Surrogate-model predictions

Within estimated HSE06, the Sb–Co complex (Sb(In)–Co(i)) in cubic indium oxide (remark: shallow levels aren't counted) is found to have a transition level above valence band (+4/+3) of 1.24 eV.

Within ML-predicted HSE06, the F–Cl complex (F(S)–Cl(i)) in molybdenite (molybdenum disulfide) in P63/mmc (remark: shallow levels aren't counted) is found to have a transition level above valence band (0/-1) of 1.24 eV.

Within ML-HSE06, the Hf–vacancy complex (Hf(Mg)–Va(O)) in magnesium oxide (MgO) (remark: shallow levels aren't counted) is found to have a transition level above valence band (+4/+3) of 1.61 eV.

Within surrogate HSE06, P on Si's site next to interstitial Cu in diamond cubic Si in Fd-3m (remark: shallow levels aren't counted) is found to have a transition level above valence band (+1/0) of 0.74 eV.

Au on Ge's site next to a vacancy of Ge in zinc-blende SiGe in F-43m (an ordered alloy) was studied in estimated HSE06 (remark: shallow levels aren't counted), where its transition level above valence band (-1/-2) equals 0.78 eV.

Within surrogate HSE06, the Ge–N complex (Ge(La)–N(O)) in hexagonal lanthanum oxide (remark: shallow levels aren't counted) is found to have a transition level above valence band (+5/+4) of 1.52 eV.

Be on Al's site next to C on O's site in α-Al2O3 in R-3c was studied in ML-estimated HSE06 (remark: shallow levels aren't counted), where its transition level above valence band (+5/+3) equals 1.4 eV.

Al on Zr's site next to In on Zr's site in monoclinic ZrO2 in P21/c was studied in ML-estimated HSE06 (remark: shallow levels aren't counted), where its transition level above valence band (+1/0) equals 0.47 eV.

Within estimated HSE06, Al on In's site next to Sr on In's site in zinc-blende InP in F-43m (remark: shallow levels aren't counted) is found to have a transition level above valence band (+1/-1) of 0.11 eV.

The Lu–W complex (Lu(In)–W(In)) in IGZO (InGaZnO4) in P2/m (ordered alloy structure) was studied in ML-predicted HSE06 (remark: shallow levels aren't counted), where its transition level above valence band (+3/+2) equals 2.08 eV.

Cl on C's site next to Pd on Si's site in 4H-SiC in P63mc was studied in ML-estimated HSE06 (remark: shallow levels aren't counted), where its transition level above valence band (0/-1) equals 2.77 eV.

Within surrogate HSE06, the Y–N complex (Y(Hf)–N(i)) in monoclinic hafnium oxide in P21/c (remark: shallow levels aren't counted) is found to have a transition level above valence band (+2/+1) of 1.24 eV.

Within estimated HSE06, Y on Al's site next to interstitial O in wurtzite AlN in P63mc (remark: shallow levels aren't counted) is found to have a transition level above valence band (+1/0) of 0.47 eV.

Within ML-HSE06, the Mg–Zn complex (Mg(Si)–Zn(Si)) in quartz (silica) in P3221 (remark: shallow levels aren't counted) is found to have a transition level above valence band (0/-1) of 2.31 eV.

The As–Nb complex (As(Sn)–Nb(Sn)) in romarchite (tin monoxide) was studied in estimated HSE06 (remark: shallow levels aren't counted), where its transition level above valence band (+2/0) equals 0.19 eV.

The Ag–Mn complex (Ag(Ga)–Mn(Ga)) in gallium nitride (GaN) was studied in ML-estimated HSE06 (remark: shallow levels aren't counted), where its transition level above valence band (-2/-3) equals 2.82 eV.